Estimates for ideal, clean interfaces

We ran ML-predicted r²SCAN+rVV10 on Pm-3m BaNbO3(111) on Im-3m W(111) and found that its work of separation is 2.94 J/m².

We ran ML-predicted r²SCAN+rVV10 on a film of I4/mmm TiAl₃(001) on P6₃/mmc Re(101̄0) and found that its work of separation is 4.78 J/m².

When a film of Pbcn W₂C(101) on P3̄m1 Mg₃Nb₆O₁₁(0001) is calculated with ML-predicted r²SCAN+rVV10 (remark: this method failed a lab check: work of separation), the work of separation is 2.06 J/m².

We ran ML-predicted r²SCAN+rVV10 on a film of C2/c NdB₃O₆(101̄) on Amm2 BaTiO₃(100) and found that its work of separation is 1.2 J/m².

We ran ML-predicted r²SCAN+rVV10 on a film of I4/mcm Pt₃Ge(112) on P6₃/mcm Hf₅Al₃N(101̄0) and found that its work of separation is 4.75 J/m².

We ran ML-predicted r²SCAN+rVV10 on a film of Pm3̄m TiRu(110) on Fd3̄m C(111) (remark: this method failed a lab check: work of separation) and found that its work of separation is 6.01 J/m².

We ran ML-predicted r²SCAN+rVV10 on a film of I4̄3m Pd₁₆S₇(110) on Fd3̄m TiW(110) [bcc (110)] and found that its work of separation is 4.35 J/m².

When a film of Pm3̄m ScPt₃(100) on Pnma Cr₃C(011) is calculated with ML-predicted r²SCAN+rVV10, the work of separation is 4.61 J/m².

When a film of P4/nmm Ta₂Se(001) on Fdd2 Ag₂O₃(010) is calculated with ML-predicted r²SCAN+rVV10 (remark: this method failed a lab check: work of separation), the work of separation is 2.01 J/m².

We ran ML-predicted r²SCAN+rVV10 on a film of Fm3̄m ThGe(100) on Fm3̄m NbC(100) and found that its work of separation is 2 J/m².

We ran ML-predicted r²SCAN+rVV10 on a film of P6̄m2 MoC(101̄0) on Cmmm Nb₅B₆(010) and found that its work of separation is 5.42 J/m².

We ran ML-predicted r²SCAN+rVV10 on a film of I4₁/amd Sn(100) on P6/mmm NbB₂(101̄1) and found that its work of separation is 1.55 J/m².

When Cmcm ScSi(001) on R-3m PtCoO2(0001) is calculated with ML-predicted r²SCAN+rVV10, the work of separation is 5.67 J/m².

When a film of Pnma TiSi(110) on R3̄m RbLuO₂(101̄4) is calculated with ML-predicted r²SCAN+rVV10 (remark: this method failed a lab check: work of separation), the work of separation is 1.23 J/m².

When a film of P3̄m1 CaMg₂Sb₂(101̄1) on P3̄m1 CaMg₂Bi₂(101̄1) is calculated with ML-predicted r²SCAN+rVV10, the work of separation is 1.05 J/m².

When Pm-3m NbIr3(110) on I-42d CuAlSe2(110) is calculated with ML-predicted r²SCAN+rVV10 (remark: this method failed a lab check: work of separation), the work of separation is 2.74 J/m².

When a film of P4/mmm NbRu(110) on Fm3̄m YSb(100) is calculated with ML-predicted r²SCAN+rVV10, the work of separation is 2.43 J/m².

When a film of Pm3̄m LaPb₃(110) on P3̄m1 Ti₂O(101̄0) is calculated with ML-predicted r²SCAN+rVV10, the work of separation is 2.92 J/m².

When a film of Cmcm CrB(111) on P3̄m1 Nd₂O₂Se(011̄1) is calculated with ML-predicted r²SCAN+rVV10 (remark: this method failed a lab check: work of separation), the work of separation is 1.65 J/m².

When a film of I4/m CsAgO(110) on Pm3̄m RbAu(100) is calculated with ML-predicted r²SCAN+rVV10, the work of separation is 0.36 J/m².

When a film of Pca2₁ HfO₂(100) on P4/nmm Ba₂OTe(001) is calculated with ML-predicted r²SCAN+rVV10, the work of separation is 0.86 J/m².

We ran ML-predicted r²SCAN+rVV10 on a film of I4₁md NbAs(001) on P4₂/mcm AgTaF₆(001) (remark: this method failed a lab check: work of separation) and found that its work of separation is 1.58 J/m².

When a film of Pmmn RuB₂(110) on Pnma Cr₃C(011) is calculated with ML-predicted r²SCAN+rVV10, the work of separation is 5.07 J/m².

We ran ML-predicted r²SCAN+rVV10 on a film of I4₁md NbP(001) on P4/mmm CuAu(110) and found that its work of separation is 3.67 J/m².